Estimates for ideal, clean interfaces

With ML-predicted r2SCAN+rVV10, we obtain for Cmcm CrB(111) on Fm-3m KI(100) (remark: this method failed a lab check: work of separation) a work of separation (WoS) of 0.42 J m-2.
With ML-predicted r2SCAN+rVV10, we obtain for monoclinic BiVO4(110) grown on AlGaN2(110) [wurtzite (10-10)] a work of separation (WoS) of 1.37 J m-2.
With ML-predicted r2SCAN+rVV10, we obtain for bcc W(100) grown on Cr3C2(101) a work of separation (WoS) of 5.54 J m-2.
Calculations on Co2MnGa(110) grown on YSi(111) with ML-predicted r2SCAN+rVV10 yield a work of separation (WoS) of 2.88 J m-2.